Estimates, from a fitted model

Table. ML-estimated bandgap [eV].
PbInO2Cl | 3.16
CuAl0.3Cr0.7O2 (R-3m) | 3.11
Rb2Hg(SeO3)2 | 3.72
Li2In2SiTe6 | 1.59
As0.97Ge0.03S | 2.23
LaMg2VAs4 | 0.49
BaI2(H2O)2 | 4.99
Ag2PO0.06Se2.94 | 1.69
BaBi2Se4 | 0.66
CsHCl0.02F1.98 | 9.38
BaPr2Ti3O10 | 3.30
Tl3Ga13S21 (Cm) | 3.01
Sr0.3Eu0.7Cd2Sb2 | 0.44
Cs6Br4O | 3.37
Cs3Co2BiO4.5Se1.5 (C2/m) | 1.59
Fe0.05Co0.95Ta2O5.85N0.1 | 3.00